| formula | symmetry | system | theory | result |
|---|---|---|---|---|
| LaPd₅/indium arsenide (110) Schottky contact | - | - | ML-r2SCAN meta-GGA | interface energy -0.2 J/m² |
| TaMoTi | Cmcm | (061) surface | ML-r2SCAN+rVV10 | surface energy 2.9 J/m2 |